Machine-learning estimates, not calculations

At the ML-estimated HSE06 level, the Mo_Ti-Ti_i pair in anatase TiO2 (remark: shallow levels aren't counted) shows a (+4/+3) level measured from the valence band maximum of 3 eV.

At the surrogate HSE06 level, a complex of the P-on-N substitution and one Y atom in place of a host Al atom at nearest-neighbour separation in wurtzite AlN (P63mc) shows a binding energy (positive if they attract) (P_N(+3) + Y_Al(+1) + h⁺ → P_N–Y_Al(+5)) of 1.2 eV.

According to ML-estimated HSE06, the F_i-Si_i complex in diamond cubic Si (Fd-3m) (remark: shallow levels aren't counted) has a thermodynamic +1/-1 level above the valence band of 0.96 eV.

According to estimated HSE06, Be substituting for Al paired with Mg on the Al site in alpha-Al2O3 (remark: shallow levels aren't counted) has a charge transition level (0/-1) below the conduction band minimum of 6.76 eV.

According to ML-HSE06, B on Ga's site next to interstitial Cr in crystalline InGaZnO4, with Ga and Zn ordered in rows has a binding energy when E_F lies at the conduction band's bottom of 0.77 eV.

According to estimated HSE06, an As_Zr substitution paired with an extra, interstitial Fe atom in zircon (ZrSiO4) (remark: shallow levels aren't counted) has a thermodynamic -1/-2 level above the valence band of 5.34 eV.

According to ML-estimated HSE06, a complex of a vacant Ga site and a C atom at an interstitial site in zinc-blende GaP has a reaction energy gain for v_Ga(-2) + C_i(0) → v_Ga–C_i(-2) of 2.25 eV.

At the surrogate HSE06 level, the nearest-neighbour pair of substitutional Al on the Hf site and an interstitial F atom in polar orthorhombic HfO2 (remark: shallow levels aren't counted) shows a ε(0/-2) − E_V of 1.79 eV.

At the ML-estimated HSE06 level, C on the Si site paired with an extra, interstitial Cu atom in SiGe, ordered as zinc blende (the real alloy is random) (remark: shallow levels aren't counted) shows a +1/0 level relative to the VBM of 0.83 eV.

According to estimated HSE06, a complex of substitutional lanthanum on the molybdenum sublattice and substitutional magnesium on the molybdenum sublattice in bulk 2H-MoS2 (remark: shallow levels aren't counted) has a transition level above valence band (+1/0) of 0.08 eV.

At the ML-estimated HSE06 level, a nearest-neighbor pair of a Ti_Ga substitution and Mo at a Ga site in wurtzite GaN (P63mc) shows a stabilization energy of the pair in Mo_Ga(+1) + Ti_Ga(+1) → Mo_Ga–Ti_Ga(+2) of -0.29 eV.

At the estimated HSE06 level, the Lu_Si substitutional defect as a nearest neighbour of F on the O sublattice in α-quartz SiO2 shows a binding energy (positive if they attract) (between neutral defects) of 6.27 eV.

At the ML-predicted HSE06 level, a complex of the vanadium interstitial and the H interstitial in monoclinic zirconium dioxide (P2_1/c, monoclinic) (remark: shallow levels aren't counted) shows a (+2/+1) thermodynamic transition level above the valence band edge of 3.51 eV.

According to estimated HSE06, boron replacing a germanium atom next to titanium substituting for germanium in germanium has a binding energy (attraction positive) for B_Ge(-1) + Ti_Ge(0) → B_Ge–Ti_Ge(-1) of 0.1 eV.

According to ML-estimated HSE06, Ni on Ga's site next to S on O's site in beta-Ga2O3 (C2/m) (remark: shallow levels aren't counted) has a +3/+1 level relative to the VBM of 1.52 eV.

At the ML-estimated HSE06 level, a complex of an extra, interstitial chromium atom and a hydrogen interstitial in rock-salt MgO (remark: shallow levels aren't counted) shows a transition level above valence band (0/-1) of 5.88 eV.

At the ML-estimated HSE06 level, an Al_C substitution next to interstitial Co in diamond shows an association energy for Al_C(-1) + Co_i(+1) → Al_C–Co_i(0) of 1.54 eV.

At the ML-predicted HSE06 level, a complex of the C_As substitutional defect and F substituting for As at nearest-neighbour separation in zinc-blende GaAs (F-43m) shows a binding energy when E_F lies at the valence band's top of 0.63 eV.

According to ML-predicted HSE06, the 1NN complex of an interstitial Co atom with a single Cl atom replacing O in hafnon, HfSiO4 has a fixed-charge binding energy for Cl_O(+1) + Co_i(+2) → Cl_O–Co_i(+3) of -0.81 eV.

At the ML-HSE06 level, Al on Ge's site next to interstitial F in quartz-type GeO2 (remark: shallow levels aren't counted) shows a +1/0 charge-state transition energy above the VBM of 0.56 eV.

At the ML-estimated HSE06 level, vacancy-mediated oxygen diffusion in SiC (F-43m) (3C, on C's site, paired with a vacancy of C, charge -2) shows a migration energy of 4.28 eV.

At the ML-predicted HSE06 level, Fe on Sr's site next to Zr on Sr's site in tetragonal SrTiO3 shows a binding energy for Fe_Sr(0) + Zr_Sr(+2) → Fe_Sr–Zr_Sr(+2) of 0.13 eV.

According to ML-predicted HSE06, one C atom in place of a host O atom next to an extra N atom between lattice sites in cubic Y2O3 (Ia-3) (remark: shallow levels aren't counted) has a +3/+1 level relative to the VBM of 3.08 eV.

At the ML-HSE06 level, substitutional Te on the Se sublattice paired with a vacant Zn site in sphalerite ZnSe shows an energy lowering upon pairing, Te_Se(0) + v_Zn(0) → Te_Se–v_Zn(0) of 1.23 eV.